ML estimates (not calculations):

When Sb substituting for Sn in Li2CdSnS4 (C2/m) is calculated with ML-DD-RSH-CAM (remark: further charges may be stable), the (0/-) acceptor level above the valence band is 2.3 eV.